Estimates, from a fitted model

# ML-estimated energy gap [eV]; ML-estimated volume per atom [Å³/atom]; ML-estimated Young's modulus [GPa]
GdAlFe2O6 | 2.13, 10.70, 224
Fe2 K6 O5 | 1.91, 19.74, 37.7
La(BiS2)3 | 0.95, 25.2, 59
Ag7 Cu2 O6 | 1.11, 14.37, 40.0
LiBe0.3Zn0.7N | 2.67, 9.21, 219
Dy7 Rb1 Se11 | 1.69, 27.5, 64
Ag2 Se4 Zn3 | 1.77, 22.7, 56
Mo1 Na1 O4 Rb1 | 4.54, 17.63, 39.9
Cu1 Ge1 Te2 | 0.63, 27.2, 52
Cu0.75Ba0.25P2O4 | 2.79, 14.10, 49.3
Mg2In2Te3Se2 | 1.77, 29.7, 39.7
Zr0.96Sn0.04S0.26Se1.74 | 1.04, 24.7, 57
K1 O2 Tm1 | 6.08, 15.56, 142
KIr3(IO6)2 | 1.21, 14.09, 94
Ba1 H1 S1 | 3.21, 23.4, 52
ordered BaIn2GeSe2.5S2.5 | 2.24, 27.0, 45.8
Cd0.25Ba0.75Te | 2.30, 38.0, 43.1
Cl1 Fe1 O3 Se1 | 2.26, 15.89, 53
Cd3 Ge2 K2 Se8 | 2.23, 28.7, 29.6
K4Zr2.99Hf0.01Se15 | 1.84, 28.1, 33.2
KCd0.99Zn0.01Br3 | 4.00, 30.4, 24.4
VFe0.97Al0.03MoO7 | 2.20, 14.34, 73
Cu0.78In0.1Ga0.9Se2 | 1.54, 22.4, 72
I3 Li1 O9 Pt1 | 2.37, 14.22, 60
Br1 Sb1 | 1.12, 32.9, 20.5
Bi3 O7 Se1 | 3.21, 15.58, 68
P0.1GaSb0.9 (space group No. 216) | 0.74, 27.5, 84
O4 S1 Si1 | 7.37, 12.85, 59
Ba0.4Ca0.6O | 5.44, 16.75, 140
Cd1 Cs1 Er1 S3 | 3.22, 27.7, 45.6
Fe1 S6 Se1 Si2 Sr2 | 2.20, 23.3, 54
K2NiSn0.2Ge0.8Se4 | 1.22, 27.2, 29.5